crystal, space group, theory, remark, result
Cr3Si on AlSb(110), -, ML-r²SCAN, -, interface energy E_int 2.02 J m⁻²
Ga2Hg6Te9, "P-4n2, tetragonal", ML-HSE06, -, formation enthalpy -0.29 eV/atom
"F-43m CdS(100) on Fd-3m Si(110), fit 3", -, ML-r²SCAN+rVV10, this method failed a lab check, work of separation 1.69 J m⁻²
Mg(0001)–ML SnSe2 interface, -, ML-r²SCAN+rVV10, -, unrelaxed W_sep 6.53 J m⁻²
Pm-3m HfRu(110) on Fm-3m TiC(100), -, ML-r²SCAN+rVV10, this method failed a lab check, work of separation 3.67 J m⁻²
La2In3Ge3, Pmmm, ML-r²SCAN, -, formation enthalpy -0.52 eV/atom
PtBa3As, "P2_1/c, monoclinic", ML-PBEsol + spin-orbit coupling, -, electron-phonon resistivity at 300 K 209 micro-ohm cm
tetragonal MnIr(112) on a rhombohedral Sb2TeSe2(0001) substrate, -, ML-r²SCAN+rVV10 with HSE06 band edges, this method failed a lab check, ΦBn -0.11 eV